{"formula": "(0001) Y2O surface", "sg": "R-3m, No. 166", "xc": "ML-r²SCAN", "WF [eV]": 3.62}
{"formula": "MgHg3Te4", "sg": "P-43m, No. 215", "xc": "ML-HSE", "estimated band-gap energy [eV]": 0.74}